Output of a DFT surrogate:

Crystal & Symmetry & System & Theory & Remark & Result \\
\hline
NaBiTe2 & R-3m & Te vacancy, in the growth that favours it most & ML-r2SCAN+rVV10 with HSE06 band edges & further charges may be stable & energy of defect formation with the Fermi level at the gap centre 1.1 eV \\
Ag4CdGe2S7 & Cc & interstitial Ni & an ML model of the study of a defect (r2SCAN, against HSE06's band edges) & further charges may be stable & ΔEf of the defect at midgap under optimal growth conditions for its formation 1.3 eV \\
barium triselenide & P-42_1m & substitutional chlorine on the selenium site, at the chemical potential limit most favorable to the defect & ML-r2SCAN+rVV10 with HSE06 band edges & further charges may be stable & energy of defect formation with the Fermi level at the gap centre 1.1 eV \\
AgZnPS4 & Pna2_1 & substitutional nitrogen on the sulfur site, at the chemical potential limit most favorable to the defect & ML-r2SCAN with HSE06 band edges & further charges may be stable & energy of defect formation with the Fermi level at the gap centre 1.8 eV \\